{"compound": "MoIr3 on a β-Ga2O3(001) substrate", "method": "ML-r2SCAN with HSE06 band edges", "remark": "this method failed a lab check", "Schottky barrier Φn [eV]": 0.9}
{"compound": "a-SiO2/(W,Ag)Ox/a-HfO2 (W:Ag = 75:25 in the interlayer)", "method": "ML-r2SCAN", "remark": "a learned potential made the glass; this method failed a lab check; the HfO2 is largely crystalline", "ΔVth [V]": -0.52}
{"compound": "SrHfO3/K0.5Na0.5SbO3 on KTa0.75Nb0.25O3(001)", "method": "an ML model of a dielectric-dependent hybrid with spin–orbit coupling", "remark": "this method failed a lab check", "conduction-band edge of the second layer above that of the first layer [eV]": -4.0}
{"compound": "Pnma Sr2Si(100) on P63/mmc SrAgP(0001), fit 2", "method": "ML-r2SCAN+rVV10 with HSE06 band edges", "valence-band edge of the film above that of the substrate [eV]": -0.4}
{"compound": "Ba4Zn3Al", "space_group": "Pmm2", "method": "ML-r2SCAN", "Drude plasma frequency [eV]": 2.4}
{"compound": "SrMg(AsO4)F", "space_group": "C2/c", "system": "As vacancy", "method": "ML-r2SCAN with HSE06 band edges", "remark": "further charges may be stable", "(0/−1) acceptor level above the valence band [eV]": 3.6}
{"compound": "dicobalt silicide (101) [Pnma] deposited on Ge2As2Te5(0001) [P-3m1], fit 2", "method": "ML-r2SCAN+rVV10 with HSE06 band edges", "remark": "this method failed a lab check", "Schottky barrier Φn [eV]": 0.1}
{"compound": "AgNi3Fe2O4(BO3)2", "space_group": "P21/c", "method": "ML-r2SCAN+U", "electron band mass [m_0]": 5}
{"compound": "Cu3NiBr8", "space_group": "C2/m", "method": "ML-HSE06", "predicted VBM–CBM gap [eV]": 1.7}
{"compound": "ordered Al0.5Ga0.5SbPd5", "space_group": "P6mm", "method": "ML-r2SCAN", "shear modulus μ [GPa]": 50}
{"compound": "Ra2ZnSb2", "space_group": "Ibam", "method": "ML-r2SCAN+rVV10", "predicted VBM–CBM gap [eV]": 0.6}
{"compound": "Ba3Ga2Ru4O14", "space_group": "C2", "system": "neutral O monovacancy, O-rich", "method": "ML-r2SCAN", "defect formation enthalpy ΔHf [eV]": 2.9}
{"compound": "La0.5Y0.5Sc0.25In0.75O3/BiGa0.25Sc0.75O3, strained to Ba0.5Ca0.5ZrO3 (001)", "method": "an ML model of a dielectric-dependent hybrid with spin–orbit coupling", "remark": "this method failed a lab check", "valence-band edge of the first layer above that of the second layer [eV]": -0.7}
{"compound": "Ag7Au3Al", "space_group": "P3m1", "method": "ML-r2SCAN", "shear modulus μ [GPa]": 26}
{"compound": "TiU2O8", "space_group": "P213", "method": "ML-HSE06", "electronic contribution to the dielectric constant": 4.4}
{"compound": "CuPdSbSe3", "space_group": "I41/a", "method": "ML-r2SCAN", "optical dielectric constant calculated with r2SCAN": 21}
{"compound": "ordered Si0.25Sn0.75Ir(110) surface", "space_group": "I-43m", "method": "an ML model of the study of adsorption in HSE06+D4 (starting from r2SCAN's structures)", "CO adsorption energy (HSE06+D4) [eV]": -2.0}
{"compound": "amorphous Te49Ga25S26", "method": "ML-r2SCAN+D3", "remark": "a learned potential made the glass", "formation energy per atom (ΔEf) [eV per atom]": -0.3}
{"compound": "amorphous SiN0.087 (mass density 2.416 g cm⁻³)", "method": "ML-r2SCAN", "remark": "a learned potential made the glass", "static k value": 17}
{"compound": "SiTe3(010) surface", "space_group": "Imm2", "method": "ML-RPBE", "ΔE_H (RPBE) [eV]": 0.6}
{"compound": "In0.6875Al0.3125As/In0.1875Al0.3125Ga0.5As0.375Sb0.625 on GaSb(001)", "method": "ML-HSE06 with spin–orbit coupling", "remark": "this method failed a lab check", "valence-band edge of the first layer above that of the second layer [eV]": -0.4}
{"compound": "a-SiO2/(La,Sc)Ox/a-HfO2 (La:Sc = 50:50 in the interlayer)", "method": "ML-r2SCAN", "remark": "a learned potential made the glass; this method failed a lab check; the HfO2 is largely crystalline", "ΔVth [V]": -0.42}
{"compound": "Zn0.8125Cd0.1875S0.75Se0.25/In0.5Ga0.5P, strained to Zn0.6875Mg0.3125Se (001)", "method": "ML-HSE06 with spin–orbit coupling", "remark": "this method failed a lab check", "conduction-band edge of the second layer above that of the first layer [eV]": 0.1}
{"compound": "amorphous Hf26.9Nb5.5O67.6", "method": "ML-r2SCAN+rVV10", "remark": "a learned potential made the glass", "elastic modulus [GPa]": 139}
{"compound": "SrMg2Sn", "space_group": "P4/nmm", "method": "ML-r2SCAN", "Drude plasma frequency [eV]": 2.7}
{"compound": "C14H20O2S", "space_group": "P1", "method": "ML-r2SCANh", "static relative permittivity": 3.6}
{"compound": "amorphous silicon-arsenic-tellurium-selenium (17 at.% Si, 39 at.% As, 37 at.% Te and 7 at.% Se)", "method": "ML-r2SCAN+D3", "remark": "a learned potential made the glass", "predicted electronic gap not counting tail states [eV]": 1.3}
{"compound": "amorphous germanium-antimony-selenium (22 at.% Ge, 36 at.% Sb and 42 at.% Se)", "method": "ML-r2SCAN with HSE06's shift", "remark": "a learned potential made the glass; this method failed a lab check", "predicted Eg (Tauc) [eV]": 0.6}
{"compound": "Sr3Mg8Bi(PCl4)8(01-11) surface", "space_group": "P3", "method": "ML-r2SCAN", "surface energy σ [J m-2]": 0.1}
{"compound": "TiMoTeSeS2", "space_group": "P-3m1", "method": "ML-r2SCAN", "formation energy from the elements [eV per atom]": -1.0}
{"compound": "ordered NaMo0.5W0.5O3", "space_group": "Imma", "method": "ML-HSE06", "formation energy from the elements [eV per atom]": -2.0}
{"compound": "Al0.4375Ga0.5625As/In0.1875Ga0.8125As on GaAs(001)", "method": "ML-HSE06 with spin–orbit coupling", "remark": "this method failed a lab check", "conduction-band edge of the second layer above that of the first layer [eV]": -0.6}